Output of a DFT surrogate for real and hypothetical materials (not calculations)

Within ML-r2SCAN+rVV10, a V_{Te} (q = 0) center in hexagonal BaSc3Te4 (P6_3/mmc) (Te-rich) is found to have a formation energy of 3.91 eV.

Within ML-r2SCAN, a V_{Li} (q = 0) center in orthorhombic Li9Pd4Y11 (Cmmm) (Li-rich) is found to have a formation energy of 0.65 eV.

Within ML-r2SCAN, a V_{S} (q = 0) center in triclinic As2HgS4 (P1) (S-rich) is found to have a formation energy of 0.87 eV.

A V_{Ta} (q = 0) center in C40 Ge2Ta (Ta-rich) was studied in ML-r2SCAN, where its formation energy equals 2.14 eV.